Within ML-r2SCAN, CaTh7MgO16 (space group P-1) is found to have a hole polaron binding energy of 323 meV.
LiCa3AsO6 (space group R-3c) was studied in ML-r²SCAN shifted to the HSE06 gap, where its Abbe value equals 50.7.
Within ML-r²SCAN+rVV10, BaZrTe3S5 (space group I-42m) is found to have a pressure coefficient of the band gap dE_g/dP of -78 meV/GPa.
VO2I (space group Pnma) (at 300 K) was studied in ML-r²SCAN+rVV10, where its median lifetime of heat-carrying phonons equals 6.9 ps.
InHf3F15 (space group R-3c) was studied in ML-HSE06, where its predicted electronic band gap E_g with SOC included equals 8.48 eV.
Ce2Co5Si4 (space group Fmmm) was studied in ML-r2SCAN, where its universal elastic anisotropy index equals 0.32.
NH4BF4 (space group P-1) was studied in ML-r2SCAN, where its hole effective mass along the c axis equals 11.8 mₑ.
Within ML-r2SCAN, Y3Pt2Ga9 (space group Immm) is found to have an imaginary part of the interband dielectric function at 1 eV of 30.9.
Sc3V6C8 (space group P-31m) was studied in ML-r2SCAN, where its longitudinal wave velocity equals 9.43 km s⁻¹.
Within ML-r²SCAN+U, Mn2CrNbO6 (space group R3) (evaluated at temperature T = 300 K) is found to have a percentage of lattice thermal conductivity from wave-like tunnelling of 7.5.
Er5Ga3 on AlGaN2(10-10) was studied in ML-r²SCAN with HSE06 band edges (remark: this method failed a lab check; 4f levels left out), where its hole Schottky barrier equals 2.61 eV.
Ca2Fe3Zn9 (space group Cmcm) was studied in ML-r2SCAN, where its atomisation energy per atom equals 2.35 eV/atom.
Within ML-r²SCAN+rVV10, GaInGe2P4 (space group Pmn21) is found to have a density of 4.30 g/cm^3.
Mn (space group I4/mmm) was studied in ML-r²SCAN+rVV10, where its ΔE_f with SOC equals -0.05 eV/atom.
Within ML-r2SCAN, Y2PdPt3Ag2 (space group P3m1) is found to have a cohesive energy with SOC of 4.97 eV/atom.
GaFe2OF6 (space group R3m) was studied in ML-r²SCAN+U shifted to the HSE06 gap, where its refractive index at 589 nm equals 1.63.
WIr2Au4 (space group C2/m) was studied in ML-r2SCAN, where its imaginary part of the interband dielectric function at 1.25 eV equals 41.9.
Within ML-r2SCAN, Mg2PdSn (space group P4/mmm) is found to have a DOS at the Fermi level of 0.324 per eV per atom.
Within ML-r2SCAN, CaLaGe4 (space group I-4m2) is found to have a single-crystal elastic constant C44 of 25.3 GPa.
Within ML-r2SCAN, Ba4NaCaSbO10 (space group P-1) is found to have an electronic polarizability α_e of 29.6 Å³ per formula unit.
Ga2Se2S (space group P1) was studied in ML-r2SCAN, where its electron mass parallel to the c-axis equals 0.245 mₑ.
Bi3AuSiS7 (space group P63) was studied in ML-r2SCAN, where its m_e* (∥ ab) equals 0.62 mₑ.
Within ML-r2SCAN, Y2RhAuN (space group P4/mmm) is found to have a T_D of 317 K.
The (100) face of Ni2FeO2(AlO3) (space group P-1) was studied in ML-r²SCAN+U, where its occupied surface-state energy relative to the VBM equals 0.201 eV.